Machine-learning estimates, not calculations

- sapphire (aluminium oxide), carbon-sodium pair (C$_{\mathrm{O}}$–Na$_{\mathrm{i}}$): estimated DFT-HSE06 E$_{bind}$ (Fermi energy at the conduction band edge, > 0 is attractive) 0.89 eV
- rhombohedral lanthanum aluminum oxide, germanium-strontium pair (Ge$_{\mathrm{Al}}$–Sr$_{\mathrm{La}}$): ML-DFT-HSE06 E$_{bind}$ (Ge$_{\mathrm{Al}}^{•}$ + Sr$_{\mathrm{La}}$′ -> (Ge$_{\mathrm{Al}}$–Sr$_{\mathrm{La}}$)$^{×}$, > 0 is attractive) 0.13 eV
- rutile SnO2 in P42/mnm, Si on Sn's site next to a vacancy of Sn: estimated DFT-HSE06 E$_{bind}$ (Si$_{\mathrm{Sn}}^{×}$ + V$_{\mathrm{Sn}}$′′′′ -> (Si$_{\mathrm{Sn}}$–V$_{\mathrm{Sn}}$)′′′′, > 0 is attractive) 0.82 eV
- beta-Ga2O3 in C2/m, Fe on Ga's site next to interstitial C: estimated DFT-HSE06 E$_{bind}$ (Fermi energy at mid-gap, > 0 is attractive) 0.04 eV
- monoclinic hafnium dioxide in P2$_{1}$/c, tin-beryllium pair (Sn$_{\mathrm{Hf}}$–Be$_{\mathrm{i}}$): ML-predicted DFT-HSE06 E$_{bind}$ (neutral defects, > 0 is attractive) 1.25 eV
- zincblende Si$_{0.5}$Ge$_{0.5}$, boron-iron pair (B$_{\mathrm{Ge}}$–Fe$_{\mathrm{i}}$), long-range-ordered alloy: ML-estimated DFT-HSE06 E$_{bind}$ (B$_{\mathrm{Ge}}$′ + Fe$_{\mathrm{i}}^{•}$ -> (B$_{\mathrm{Ge}}$–Fe$_{\mathrm{i}}$)$^{×}$, > 0 is attractive) 0.52 eV
- rutile TiO2 in P42/mnm, vacancy of Ti next to interstitial Co: ML-predicted DFT-HSE06 E$_{bind}$ (Fermi level at the host's own trapped hole's level, > 0 is attractive) 1.25 eV
- wurtzite gallium mononitride in P6$_{3}$mc, gallium-lithium pair (Ga$_{\mathrm{i}}$–Li$_{\mathrm{i}}$): ML-predicted DFT-HSE06 E$_{bind}$ (Ga$_{\mathrm{i}}^{•}$ + Li$_{\mathrm{i}}^{•}$ + 2 e⁻ -> (Ga$_{\mathrm{i}}$–Li$_{\mathrm{i}}$)$^{×}$, > 0 is attractive) 0.39 eV
- 4H-SiC in P63mc, Ga on C's site next to Se on Si's site: ML-predicted DFT-HSE06 E$_{bind}$ (Fermi energy at mid-gap, > 0 is attractive) 2.09 eV
- zinc-blende ZnSe in F-43m, Ge on Zn's site next to interstitial Ni: estimated DFT-HSE06 E$_{bind}$ (Ge$_{\mathrm{Zn}}^{••}$ + Ni$_{\mathrm{i}}^{×}$ -> (Ge$_{\mathrm{Zn}}$–Ni$_{\mathrm{i}}$)$^{••}$, > 0 is attractive) 0.16 eV
- wurtzite ZnO in P63mc, F on O's site next to interstitial C: estimated DFT-HSE06 E$_{bind}$ (F$_{\mathrm{O}}^{•}$ + C$_{\mathrm{i}}^{••}$ -> (F$_{\mathrm{O}}$–C$_{\mathrm{i}}$)$^{•••}$, > 0 is attractive) -1.1 eV
- α-quartz silicon(IV) oxide in P3$_{2}$21, arsenic-calcium pair (As$_{\mathrm{O}}$–Ca$_{\mathrm{Si}}$): ML-estimated DFT-HSE06 E$_{bind}$ (As$_{\mathrm{O}}^{×}$ + Ca$_{\mathrm{Si}}$′ -> (As$_{\mathrm{O}}$–Ca$_{\mathrm{Si}}$)′, > 0 is attractive) 3.75 eV
- germanium-I, potassium-lithium pair (K$_{\mathrm{i}}$–Li$_{\mathrm{i}}$): estimated DFT-HSE06 E$_{bind}$ (K$_{\mathrm{i}}^{•}$ + Li$_{\mathrm{i}}^{•}$ -> (K$_{\mathrm{i}}$–Li$_{\mathrm{i}}$)$^{••}$, > 0 is attractive) -0.16 eV
- β-Si3N4 in P63/m, Zr on Si's site next to interstitial Be: ML-predicted DFT-HSE06 E$_{bind}$ (Zr$_{\mathrm{Si}}^{×}$ + Be$_{\mathrm{i}}^{••}$ -> (Zr$_{\mathrm{Si}}$–Be$_{\mathrm{i}}$)$^{••}$, > 0 is attractive) 0.49 eV
- zincblende gallium monoarsenide, molybdenum-nitrogen pair (Mo$_{\mathrm{Ga}}$–N$_{\mathrm{i}}$): ML-DFT-HSE06 E$_{bind}$ (Mo$_{\mathrm{Ga}}^{×}$ + N$_{\mathrm{i}}$′ -> (Mo$_{\mathrm{Ga}}$–N$_{\mathrm{i}}$)′, > 0 is attractive) 0.65 eV
- ordered Hf$_{0.5}$Zr$_{0.5}$O$_{2}$ in Pc, rhenium-yttrium pair (Re$_{\mathrm{Hf}}$–Y$_{\mathrm{Zr}}$), long-range-ordered alloy: ML-predicted DFT-HSE06 E$_{bind}$ (Fermi energy at the conduction band edge, > 0 is attractive) -0.42 eV
- bixbyite indium sesquioxide in Ia$\bar{3}$, chromium-nickel pair (Cr$_{\mathrm{i}}$–Ni$_{\mathrm{i}}$): estimated DFT-HSE06 E$_{bind}$ (Cr$_{\mathrm{i}}^{×}$ + Ni$_{\mathrm{i}}^{×}$ -> (Cr$_{\mathrm{i}}$–Ni$_{\mathrm{i}}$)$^{×}$, > 0 is attractive) 0.48 eV
- diamond cubic elemental silicon, bismuth-lithium pair (Bi$_{\mathrm{Si}}$–Li$_{\mathrm{i}}$): ML-estimated DFT-HSE06 E$_{bind}$ (neutral defects, > 0 is attractive) 0.18 eV
- zircon-type hafnium(IV) silicate, titanium-zirconium pair (Ti$_{\mathrm{Si}}$–Zr$_{\mathrm{Hf}}$): ML-estimated DFT-HSE06 E$_{bind}$ (Ti$_{\mathrm{Si}}$′ + Zr$_{\mathrm{Hf}}^{×}$ -> (Ti$_{\mathrm{Si}}$–Zr$_{\mathrm{Hf}}$)′, > 0 is attractive) 0.22 eV
- romarchite (tin(II) oxide), vacancy-carbon pair (V$_{\mathrm{O}}$–C$_{\mathrm{i}}$): surrogate DFT-HSE06 E$_{bind}$ (V$_{\mathrm{O}}^{×}$ + C$_{\mathrm{i}}^{×}$ -> (V$_{\mathrm{O}}$–C$_{\mathrm{i}}$)$^{×}$, > 0 is attractive) 1.43 eV
- wurtzite aluminium nitride in P6$_{3}$mc, gallium-oxygen pair (Ga$_{\mathrm{Al}}$–O$_{\mathrm{i}}$): ML-predicted DFT-HSE06 E$_{bind}$ (neutral defects, > 0 is attractive) -0.04 eV
- CaF2 in Fm-3m, Sc on Ca's site next to a vacancy of F: ML-DFT-HSE06 E$_{bind}$ (Sc$_{\mathrm{Ca}}^{•}$ + V$_{\mathrm{F}}^{•}$ -> (Sc$_{\mathrm{Ca}}$–V$_{\mathrm{F}}$)$^{••}$, > 0 is attractive) -0.53 eV
- C in Fd-3m, Al on C's site next to Ga on C's site: ML-predicted DFT-HSE06 E$_{bind}$ (Al$_{\mathrm{C}}^{•}$ + Ga$_{\mathrm{C}}^{×}$ -> (Al$_{\mathrm{C}}$–Ga$_{\mathrm{C}}$)$^{•}$, > 0 is attractive) 3.54 eV
- zincblende gallium(III) antimonide in F$\bar{4}$3m, indium-chlorine pair (In$_{\mathrm{Ga}}$–Cl$_{\mathrm{i}}$): ML-predicted DFT-HSE06 E$_{bind}$ (neutral defects, > 0 is attractive) 0.09 eV
- indium gallium zinc oxide in P2/m, beryllium-tin pair (Be$_{\mathrm{Zn}}$–Sn$_{\mathrm{Ga}}$), long-range-ordered alloy: ML-DFT-HSE06 E$_{bind}$ (Be$_{\mathrm{Zn}}^{×}$ + Sn$_{\mathrm{Ga}}^{•}$ -> (Be$_{\mathrm{Zn}}$–Sn$_{\mathrm{Ga}}$)$^{•}$, > 0 is attractive) 0.11 eV
- zincblende boron nitride, lutetium-phosphorus pair (Lu$_{\mathrm{B}}$–P$_{\mathrm{N}}$): ML-estimated DFT-HSE06 E$_{bind}$ (Lu$_{\mathrm{B}}^{•}$ + P$_{\mathrm{N}}^{×}$ -> (Lu$_{\mathrm{B}}$–P$_{\mathrm{N}}$)$^{•}$, > 0 is attractive) 0.45 eV
- tetragonal germanium oxide, magnesium-sodium pair (Mg$_{\mathrm{Ge}}$–Na$_{\mathrm{i}}$): ML-DFT-HSE06 E$_{bind}$ (Mg$_{\mathrm{Ge}}$′ + Na$_{\mathrm{i}}^{•}$ -> (Mg$_{\mathrm{Ge}}$–Na$_{\mathrm{i}}$)$^{×}$, > 0 is attractive) 0.78 eV
- 2H-MoS2 in P63/mmc, Ti on Mo's site next to Ti on Mo's site: ML-predicted DFT-HSE06 E$_{bind}$ (Ti$_{\mathrm{Mo}}$′ + Ti$_{\mathrm{Mo}}$′ -> (Ti$_{\mathrm{Mo}}$–Ti$_{\mathrm{Mo}}$)′′, > 0 is attractive) -0.04 eV
- zinc-blende CdTe in F-43m, Ge on Cd's site next to interstitial Mn: ML-DFT-HSE06 E$_{bind}$ (Ge$_{\mathrm{Cd}}^{••}$ + Mn$_{\mathrm{i}}^{•}$ -> (Ge$_{\mathrm{Cd}}$–Mn$_{\mathrm{i}}$)$^{•••}$, > 0 is attractive) -0.44 eV
- CuAu-I ordered In$_{0.5}$Ga$_{0.5}$As, zinc-fluorine pair (Zn$_{\mathrm{Ga}}$–F$_{\mathrm{i}}$), long-range-ordered alloy: estimated DFT-HSE06 E$_{bind}$ (Zn$_{\mathrm{Ga}}$′ + F$_{\mathrm{i}}^{•}$ -> (Zn$_{\mathrm{Ga}}$–F$_{\mathrm{i}}$)$^{×}$, > 0 is attractive) 0.4 eV
- ZrSiO4 in I41/amd, Cl on O's site next to Y on Zr's site: estimated DFT-HSE06 E$_{bind}$ (Fermi energy at the valence band edge, > 0 is attractive) 0.55 eV
- ceria (cerium(IV) oxide) in Fm$\bar{3}$m, arsenic-zinc pair (As$_{\mathrm{Ce}}$–Zn$_{\mathrm{Ce}}$): estimated DFT-HSE06 E$_{bind}$ (As$_{\mathrm{Ce}}$′′′ + Zn$_{\mathrm{Ce}}$′′ -> (As$_{\mathrm{Ce}}$–Zn$_{\mathrm{Ce}}$)′′′′′, > 0 is attractive) -0.16 eV